{"formula": "FeRe(110) [Pm-3m] covered by indium antimonide (110) [F-43m]", "xc": "ML-r²SCAN+rVV10", "remark": "this method failed a lab check", "work of separation [J/m²]": 2.34}
{"formula": "TlKV2O6 (thallium potassium vanadium oxide)", "sg": "C2/c", "xc": "ML-r2SCAN", "remark": "without LO-TO splitting", "highest zone-center phonon [cm-1]": 981}
{"formula": "a-Ga6Ge22Se72", "xc": "ML-r2SCAN", "remark": "a learned potential made the glass", "static dielectric constant": 8.5}
{"formula": "SbI3", "sg": "R-3", "case": "Li in an interstitial position (Li_i)", "xc": "ML-HSE06", "remark": "further charges may be stable", "transition level above valence band (+1/0) [eV]": 2.16}
{"formula": "In2ThGeON4", "sg": "I4/mcm", "case": "(112) face", "xc": "ML-r2SCAN", "surface energy [J/m2]": 1.29}
{"formula": "a-Ge0.9Ti0.1O2", "xc": "ML-r2SCAN", "remark": "a learned potential made the glass", "static dielectric constant": 6.12}
{"formula": "B4Ni79Ta17 metallic glass", "xc": "ML-r2SCAN", "remark": "a learned potential made the glass; the modulus is about 15% above a fully relaxed glass's", "Young's modulus [GPa]": 138}
{"formula": "amorphous Al46La44Si10 oxide", "xc": "an ML model of a learned potential", "density [g/cm³]": 4.57}
{"formula": "ZnAgF5 (zinc silver fluoride)", "sg": "Cmcm", "xc": "ML-HSE06", "predicted band gap [eV]": 2.27}
{"formula": "germanium/In0.4375Ga0.5625As0.125P0.875 heterojunction, (110) orientation, at the in-plane lattice constant of Si", "xc": "ML-HSE06 with spin–orbit coupling", "remark": "this method failed a lab check", "hole barrier from the first layer into the second [eV]": 0.93}
{"formula": "gadolinium scandium gallium garnet (Gd3Sc2Ga3O12)", "xc": "ML-r2SCAN", "remark": "without LO-TO splitting", "highest zone-center phonon [cm-1]": 731}
{"formula": "P-31c Ti3O(0001) on Pnnm Bi2O2S(021)", "xc": "ML-r²SCAN+rVV10 with HSE06 band edges", "remark": "this method failed a lab check", "electron barrier [eV]": -0.45}